# Machine-learning estimates for known or invented materials (not first-principles results)

compound & symmetry & method & result \\
\hline
Rb$_2$BiMoO$_4$(PO$_4$) & Ibca, orthorhombic & ML-r2SCAN + SOC & SOC-induced conduction-band spin splitting 0.0 meV \\
La$_2$Pt$_4$Rh$_3$Sn & C2/m, monoclinic & ML-r2SCAN & unscreened free-electron (Drude) plasma energy 2.99 eV \\